The room-temperature ML-estimated elastic constant C33 in Ga1 O4 V1 is 310 gigapascals.